formula & theory & Wad (unrelaxed) [J/m^2] \\
\hline
1L molybdenum disulfide supported on chromium(100) & ML-r2SCAN+rVV10 & 3.39 \\
1L zirconium trisulfide supported on silver(110) & ML-r2SCAN+rVV10 & 0.76 \\